Estimated by a model fitted to DFT

Si occupying one Hf site immediately neighbouring W on the Hf sublattice in HfO2 [Pca21] was studied in surrogate HSE06, where its complex binding energy for total charge -1 equals 0.17 eV.